Machine-learning estimates, not calculations

compound, space group, case, method, remark, result
orthorhombic disilicon dinitride oxide, No. 36, Te on the O site next to Ti on the Si site, surrogate DFT-HSE06, shallow levels aren't counted, E(0/+) - E_VBM 1.47 eV
wurtzite zinc(II) oxide, No. 186, Sr on the Zn site next to a Zn-site vacancy, ML-estimated DFT-HSE06, -, pair binding energy (positive if bound) for neutral defects 0.86 eV
bixbyite indium sesquioxide, -, "interstitial W diffusion, q = +4", ML-DFT-r2SCAN, -, migration barrier 1.75 eV
α-quartz GeO2, P3121, Ti on Ge's site next to interstitial Cr, estimated DFT-HSE06, -, pair binding energy (positive if bound) for (Ti_{Ge}–Cr_{i})⁰ from Ti_{Ge}⁰ + Cr_{i}⁰ 0.43 eV
beta-gallia, -, S on the O site next to interstitial Mn, ML-predicted DFT-HSE06, shallow levels aren't counted, E(3+/5+) - E_VBM 0.98 eV
quartz (silicon dioxide), No. 154, Ag on the Si site next to P on the Si site, surrogate DFT-HSE06, shallow levels aren't counted, E(0/+) - E_VBM 0.96 eV
zincblende gallium(III) arsenide, No. 216, Sc on the Ga site next to a Ga-site vacancy, ML-DFT-HSE06, shallow levels aren't counted, E(3-/2-) - E_VBM 0.72 eV
wurtzite gallium(III) nitride, -, interstitial Cl next to interstitial Cl, ML-predicted DFT-HSE06, shallow levels aren't counted, E(2-/-) - E_VBM 3.12 eV
MgO, Fm-3m, Hf on Mg's site next to a vacancy of Mg, estimated DFT-HSE06, -, pair binding energy (positive if bound) for E_F at the VBM 0.25 eV
diamond (carbon), -, P substitutional next to interstitial K, surrogate DFT-HSE06, -, pair binding energy (positive if bound) for (P_{C}–K_{i})⁺ from P_{C}⁰ + K_{i}⁺ 0.08 eV
InP, F-43m, "Sc migration by the interstitial mechanism, zinc-blende, charge +1", estimated DFT-r2SCAN, -, migration barrier 1.1 eV
monoclinic zirconium oxide, No. 14, Fe on the Zr site next to Lu on the Zr site, surrogate DFT-HSE06, shallow levels aren't counted, E(-/0) - E_VBM 1.1 eV
monoclinic hafnium dioxide, -, "interstitial Al diffusion, q = -1", surrogate DFT-HSE06, -, migration barrier 2.17 eV
3C-carborundum, -, "Nb–vacancy pair moving on the Si sublattice, q = +3", ML-DFT-HSE06, -, migration barrier 6.29 eV
NiSi, Pnma, "Ag migration by the vacancy mechanism, orthorhombic, on Si's site, paired with a vacancy of Si", surrogate DFT-r2SCAN, -, migration barrier 1.79 eV
rutile (titania), -, Ga on the Ti site next to Sn on the Ti site, ML-DFT-HSE06, -, pair binding energy (positive if bound) for neutral defects -0.02 eV
diamond cubic elemental silicon, No. 227, interstitial C next to interstitial Na, ML-predicted DFT-HSE06, -, pair binding energy (positive if bound) for (C_{i}–Na_{i})⁺ from C_{i}⁰ + Na_{i}⁺ 0.64 eV
diamond-cubic Ge, Fd-3m, interstitial C next to interstitial Mn, surrogate DFT-HSE06, -, pair binding energy (positive if bound) for (C_{i}–Mn_{i})⁰ from C_{i}⁰ + Mn_{i}⁰ 1.8 eV
alpha-aluminium oxide, No. 167, P on the Al site next to interstitial H, ML-estimated DFT-HSE06, shallow levels aren't counted, E_CBM - E(5-/3-) 0.23 eV
zinc-blende AlAs, F-43m, Mo on Al's site next to Te on As's site, estimated DFT-HSE06, shallow levels aren't counted, E_CBM - E(0/+) 0.78 eV
HfSiO4, I41/amd, interstitial F next to interstitial N, surrogate DFT-HSE06, shallow levels aren't counted, E(+/2+) - E_VBM 1.54 eV
monoclinic ordered Hf0.5Zr0.5O2, No. 7, "La on the Zr site next to an O-on-Zr antisite defect, modeled as an ordered alloy", ML-predicted DFT-HSE06, -, pair binding energy (positive if bound) for (La_{Zr}–O_{Zr})⁵⁻ from La_{Zr}⁻ + O_{Zr}⁴⁻ 0.35 eV
zincblende gallium(III) antimonide, -, "interstitial Mn diffusion, q = +1", ML-predicted DFT-HSE06, -, migration barrier 0.42 eV
rutile stannic oxide, -, Al on the Sn site next to Se on the O site, ML-estimated DFT-HSE06, -, pair binding energy (positive if bound) for (Al_{Sn}–Se_{O})⁵⁺ from Al_{Sn}⁺ + Se_{O}⁴⁺ 2.9 eV
ceria (cerium(IV) oxide), -, Mn on the Ce site next to Sc on the Ce site, surrogate DFT-HSE06, shallow levels aren't counted, E(2-/-) - E_VBM 1.93 eV
tetragonal strontium titanium oxide, -, interstitial Mn next to interstitial N, ML-estimated DFT-HSE06, shallow levels aren't counted, E(+/2+) - E_VBM 2.07 eV
cubic calcium difluoride, No. 225, interstitial Cr next to interstitial Cu, surrogate DFT-HSE06, shallow levels aren't counted, E_CBM - E(4+/5+) 7.83 eV
zincblende zinc telluride, -, "interstitial As diffusion, q = +2", ML-predicted DFT-r2SCAN, -, migration barrier 0.62 eV
2H-tungsten(IV) selenide, No. 194, Ge on the W site next to Ni on the W site, ML-predicted DFT-HSE06, -, pair binding energy (positive if bound) for (Ge_{W}–Ni_{W})²⁻ from Ge_{W}⁻ + Ni_{W}⁻ -0.06 eV
rhombohedral LaAlO3, R-3c, Ba on La's site next to interstitial Mn, ML-estimated DFT-HSE06, -, pair binding energy (positive if bound) for neutral defects 3.64 eV
bixbyite scandium(III) oxide, -, "Se–vacancy pair moving on the O sublattice, q = 0", ML-DFT-r2SCAN, -, migration barrier 3.03 eV
CuAu-type In0.5Ga0.5As, -, "Fe on the In site next to an In-site vacancy, modeled as an ordered alloy", surrogate DFT-HSE06, shallow levels aren't counted, E(-/0) - E_VBM 0.16 eV